Estimated by a model fitted to DFT

According to ML-predicted r2SCAN, Ti-vacancy-assisted migration of Ti-site Ca in rutile titanium dioxide (space group P42/mnm, tetragonal) (net charge -6) has a migration barrier of 1.88 eV. According to ML-predicted HSE06, Be on Ca's site next to Mg on Ca's site in CaF2 (space group Fm-3m) (remark: shallow levels aren't counted) has a (+/0) charge transition level above the VBM of 1.38 eV. At the ML-predicted HSE06 level, Ge on Zn's site next to Li on Zn's site in InGaZnO4 (space group P2/m) (an ordered alloy) shows an association energy for p-type limit, EF = Ev (> 0 is attractive) of 0.04 eV. According to surrogate r2SCAN, migration of the W interstitial in θ-alumina (space group C2/m, monoclinic) (net charge 0) has a migration barrier of 0.82 eV. At the ML-HSE06 level, Be in an interstitial position paired with Si-site Ba in α-quartz silica shows an association energy for Ba(Si)× + Be(i)•• ⇌ (Ba(Si)-Be(i))•• (> 0 is attractive) of 2.28 eV. According to ML-predicted HSE06, Li in an interstitial position paired with Cl in an interstitial position in β-gallium oxide (space group C2/m, monoclinic) (remark: shallow levels aren't counted) has a donor ionization energy (+/0) of 1.14 eV. According to surrogate HSE06, F in an interstitial position paired with substitutional I in germanium has an association energy for I(Ge)• + F(i)′ ⇌ (I(Ge)-F(i))× (> 0 is attractive) of 0.68 eV. At the surrogate HSE06 level, O-vacancy-assisted migration of O-site Se in monoclinic hafnium oxide (space group P21/c, monoclinic) (net charge 0) shows a migration barrier of 3.27 eV. At the ML-estimated r2SCAN level, N-vacancy-assisted migration of N-site O in gallium nitride (net charge 0) shows a migration barrier of 4.16 eV. According to surrogate HSE06, Cl in an interstitial position paired with W-site B in 2H-tungsten disulfide (space group P63/mmc, hexagonal) has an association energy for p-type limit, EF = Ev (> 0 is attractive) of 1.49 eV. At the ML-estimated HSE06 level, Al-site Mn paired with N-site C in aluminum nitride shows an association energy for EF = Ev + Eg/2 (> 0 is attractive) of 0.2 eV. At the ML-estimated HSE06 level, interstitial Be next to interstitial Cr in MgO (space group Fm-3m) shows an association energy for Be(i)•• + Cr(i)••• ⇌ (Be(i)-Cr(i))••••• (> 0 is attractive) of -1.8 eV. According to surrogate HSE06, Sc-site P paired with an O antisite on the Sc site in cubic scandium oxide (space group Ia-3, cubic) (remark: shallow levels aren't counted) has a (3-/5-) charge transition level above the VBM of 5.26 eV. According to ML-estimated HSE06, Si on Mo's site next to interstitial Mn in 2H-MoS2 (space group P63/mmc) has an association energy for neutral pair from neutral constituents (> 0 is attractive) of 3.43 eV. According to surrogate HSE06, a Ge vacancy paired with Ge-site Li in rutile germanium dioxide (remark: shallow levels aren't counted) has a (3-/4-) charge transition level above the VBM of 2.63 eV. At the ML-HSE06 level, Cl in an interstitial position paired with Ga-site Na in gallium arsenide (remark: shallow levels aren't counted) shows a donor ionization energy (+/0) of 1.32 eV.